Estimated by a model fitted to DFT

Formula, Functional, Remark, Result
rhombohedral cadmium chloride (0001) with a fcc lead (111) overlayer, ML-estimated r2SCAN+rVV10, this method failed a lab check: work of separation, work of separation (WoS) 0.22 J/m²
tetragonal Cu2HgGeS4 (110) with a tetragonal silver gallium sulfide (110) overlayer, ML-estimated r2SCAN+rVV10, -, work of separation (WoS) 0.87 J/m²
I4/mcm Ni2B(110) on Pnma SrGd2O4(001), ML-estimated r2SCAN+rVV10, this method failed a lab check: work of separation, work of separation (WoS) 1.49 J/m²
cubic rubidium fluoride (100) with a tetragonal ditungsten boride (001) overlayer, ML-estimated r2SCAN+rVV10, this method failed a lab check: work of separation, work of separation (WoS) 0.52 J/m²
cerium (111)–lithiophosphate-structured lithium phosphate (110) interface, ML-estimated r2SCAN+rVV10, this method failed a lab check: a work of adhesion's change between two substrates, interfacial cleavage energy 0.91 J/m²
In(101) on ZrSi(111) (FeB structure), ML-estimated r2SCAN+rVV10, "this method has passed no lab check, and failed one on pairs that react", interfacial cleavage energy 1.64 J/m²
orthorhombic Sr3P4 (100) with a cubic SrHg (100) overlayer, ML-estimated r2SCAN+rVV10, this method failed a lab check: work of separation, work of separation (WoS) 1.59 J/m²
cubic yttrium antimonide (100) with a hexagonal tungsten carbide (10-11) overlayer, ML-estimated r2SCAN+rVV10, -, work of separation (WoS) 2.14 J/m²
P21/m TaSe3(001) on R-3 ZnSnF6(01-12), ML-estimated r2SCAN+rVV10, this method failed a lab check: work of separation, work of separation (WoS) 0.23 J/m²
cubic niobium-tin (100) with a fcc nickel (110) overlayer, ML-estimated r2SCAN+rVV10, -, work of separation (WoS) 4.32 J/m²
tetragonal MnPd (101) with a cementite-type Cr3C (011) overlayer, ML-estimated r2SCAN+rVV10, -, work of separation (WoS) 4.15 J/m²
P6/mmm TaB2(0001) on I4/mcm Fe2B(001), ML-estimated r2SCAN+rVV10, -, work of separation (WoS) 5.88 J/m²
cubic SiGe (110) with a B2 HoMg (100) overlayer, ML-estimated r2SCAN+rVV10, this method failed a lab check: work of separation, work of separation (WoS) 3 J/m²
hexagonal magnesium telluride (10-10) with a tetragonal AgYTe2 (100) overlayer, ML-estimated r2SCAN+rVV10, -, work of separation (WoS) 0.5 J/m²
orthorhombic platinum silicide (100) with a rock-salt terbium arsenide (100) overlayer, ML-estimated r2SCAN+rVV10, -, work of separation (WoS) 1.7 J/m²
orthorhombic Nb2B3 (010) with a hexagonal zirconium (10-10) overlayer, ML-estimated r2SCAN+rVV10, -, work of separation (WoS) 4.24 J/m²
cubic trimolybdenum silicide (100) with a tetragonal titanium trialuminide (001) overlayer, ML-estimated r2SCAN+rVV10, -, work of separation (WoS) 3.74 J/m²
lanthanum (001)–silica (101) (α-cristobalite type) interface, ML-estimated r2SCAN+rVV10, this method failed a lab check: a work of adhesion's change between two substrates, interfacial cleavage energy 0.26 J/m²
corundum-type Mg4Nb2O9 (0001) with an antifluorite potassium telluride (111) overlayer, ML-estimated r2SCAN+rVV10, -, work of separation (WoS) 0.79 J/m²
P42/nmc HgI2(001) on F-43m SiC(111)B, ML-estimated r2SCAN+rVV10, -, work of separation (WoS) 0.84 J/m²
I4/m Nb21S8(100) on Pnma IrSi(011), ML-estimated r2SCAN+rVV10, -, work of separation (WoS) 3.45 J/m²
cubic Ir3Ge7 (110) with a hexagonal tantalum diboride (10-11) overlayer, ML-estimated r2SCAN+rVV10, -, work of separation (WoS) 2.39 J/m²
P4/mmm CoPt(100) on Fd-3m LaPt2(111), ML-estimated r2SCAN+rVV10, -, work of separation (WoS) 3.73 J/m²
AlB2-type ThNi2 (10-11) with an α-Ti3SiC2 (0001) overlayer, ML-estimated r2SCAN+rVV10, -, work of separation (WoS) 3.78 J/m²
tantalum nitride (10-11) (P-6m2) with a rhombohedral Pt3Te4 (0001) overlayer, ML-estimated r2SCAN+rVV10, -, work of separation (WoS) 2.27 J/m²
rutile iridium oxide (100) with a tetragonal pentaniobium trisilicide (110) overlayer, ML-estimated r2SCAN+rVV10, -, work of separation (WoS) 5.05 J/m²
Pm-3m HoHg(111) on R-3m B6O(10-11), ML-estimated r2SCAN+rVV10, this method failed a lab check: work of separation, work of separation (WoS) 3.51 J/m²
layered lithium niobite (0001) with an orthorhombic dicalcium silicide (100) overlayer, ML-estimated r2SCAN+rVV10, -, work of separation (WoS) 1.44 J/m²
rhombohedral PdCoO2 (01-15) with a C15 YNi2 (100) overlayer, ML-estimated r2SCAN+rVV10, -, work of separation (WoS) 3.64 J/m²
Pm-3m NdHg(110) on Fm-3m TaC(100), ML-estimated r2SCAN+rVV10, -, work of separation (WoS) 1.95 J/m²
P4/mmm NbRu(111) on I-42d MgGeAs2(001), ML-estimated r2SCAN+rVV10, this method failed a lab check: work of separation, work of separation (WoS) 3.32 J/m²
lead (111)–fluorite-structured thorium dioxide (111) interface, ML-estimated r2SCAN+rVV10, this method failed a lab check: a work of adhesion's change between two substrates, interfacial cleavage energy 0.4 J/m²